Predictions of a model fitted to DFT for possibly hypothetical materials (not calculations)

ML-r2SCAN+rVV10 with HSE06 band edges run on LiBr(100) (Fm3̄m)/PbF₄(001) (I4/mmm) heterostructure finished: band offset CBM(film) − CBM(substrate) = 5.27 eV
ML-r2SCAN+rVV10 shifted to the HSE06 gap run on TiH₁₀C₁₁I₄O₁₂ (P2₁/c) finished: photon energy hν at the 10 per micron onset of direct absorption = 2.84 eV
ML-r2SCAN run on In₃GeF₈ (C222) finished: DOS at E_F = 0.137 per eV per atom
ML-r2SCAN run on Zn4Ni3Pt2 (P-3m1) finished: elastic constant C11 = 292 GPa
ML-r2SCAN run on LaZnGa₃ (I4̄m2) finished: atomisation energy per atom including spin-orbit effects = 3.34 eV per atom
ML-r2SCAN+U run on Sr₅Ca₃Fe₁₀Ni₂F₄₀ (Cmmm) finished: specific heat at constant volume at 298 K = 0.657 J/g·K
ML-r2SCAN+rVV10 run on Ir₃Si₄(100) (Pnma)/PbTiO₃(100) (P4mm) finished: d_min (film–substrate) = 1.66 angstrom
ML-r2SCAN run on Pr2O2(CN2) (P-3m1) finished: phonon contribution to the Helmholtz free energy (T = 200 K) = 68.3 meV atom⁻¹
ML-r2SCAN run on Ti₆NbSi₉ (Pmma) finished: mass density = 4.51 g/cc
ML-r2SCAN+rVV10 with HSE06 band edges run on P (Cmce), V_P, under the most favorable growth conditions for the defect (remark: further charges may be stable) finished: defect formation energy at the valence band maximum (q = -1) = 1.81 eV
ML-r2SCAN shifted to the HSE06 gap run on BaAuScSe3 (Cmcm) finished: photon energy hν at the 1 per micron onset of direct absorption = 1.92 eV
ML-r2SCAN+U shifted to the HSE06 gap run on FeNbO₄ (Pnc2) finished: refractive index in the long-wavelength limit = 2.32
ML-r2SCAN with spin–orbit coupling run on C₁₇H₁₀FN₃O₂ (P1̄) finished: conduction-electron spin splitting = 0.0 meV
ML-r2SCAN run on LaRhPN (P4/nmm) finished: reflectance at a wavelength of 650 nm = 28.6 %
ML-r2SCAN run on Mg₄Rh₅Sn₄ (R3m) finished: visible transmittance T_vis at a film thickness of 10 nm = 34.9 %
ML-r2SCAN and HSE06 run on Y₃MnAlS₇ (P6₃) finished: maximum TSM electromechanical coupling k² = 3.7 %
ML-r2SCAN+U run on BaSrMnTeO6 (P64) finished: modulus of elasticity in tension = 125 GPa
ML-r2SCAN run on BaCaCu₂O₄ (I4/mmm) finished: predicted direct band gap = 0.85 eV
ML-r2SCAN+U run on CoMnScO₄ (P4₁22) finished: m* of holes parallel to the (001) plane = 4.8 m₀
ML-r2SCAN+rVV10 run on RbGaH₁₄C₁₀N₄O₈ (P31c) finished: predicted volume deformation potential of the minimum direct band gap = 0.62 eV
ML-r2SCAN run on SrPtIrGa₂ (I4̄m2) finished: predicted band gap including spin-orbit coupling = 0.00 eV
ML-r2SCAN+rVV10 run on CoAl(110) deposited on AlF₃(101̄0) (rhombohedral trifluoride structure) (remark: this method failed a lab check) finished: wetting angle θ = 153 deg
ML-r2SCAN run on SrNi₂P₃Pd₂ (P4mm) finished: D(E_F) = 0.529 per eV per atom
ML-r2SCAN run on Ca₂MgS₃ (C2/m) finished: polaronic hole mass = 1.34 m₀